# Predictions of a model fitted to DFT for real and hypothetical materials

| compound | symmetry | method | shear modulus G [GPa] |
|---|---|---|---|
| Co5(TeO3)4Br2 | C2/c | ML-r2SCAN+U | 22.2 |
| Sr2CoHfS5 | Cmc2_1 | ML-r2SCAN meta-GGA | 28.8 |
| Sr3MgPdO6 | R-3c | ML-r2SCAN meta-GGA | 67 |
| KTl8ScTe6 | I4/m | ML-r2SCAN+rVV10 | 13.0 |